| Compound | Symmetry | Case | Method | Result |
|---|---|---|---|---|
| GdPdSb | F-43m | - | ML-DFT-r2SCAN | hydrostatic pressure coefficient of the energy gap 2 meV/GPa |
| Cu2Pa4O11 | C2/c, monoclinic | N atom occupying an O lattice site (N_O) | ML-r²SCAN, against HSE06's band edges | depth of the defect's deepest level from the nearer band edge 0.93 eV |
| Ga4Pd5In | Pmmm | - | ML-DFT-r2SCAN | second-order elastic constant C33 180 GPa |
| S12H10BrLiO | P-1 | - | ML-r²SCAN+rVV10 | K 12 GPa |